Surrogate-model predictions

| crystal | space group | case | functional | binding energy (positive if they attract) (Ge_La(-1) + Be_i(0) → Ge_La–Be_i(-1)) [eV] |
|---|---|---|---|---|
| hexagonal La2O3 | P-3m1 | Ge on La's site next to interstitial Be | ML-HSE06 | 1.19 |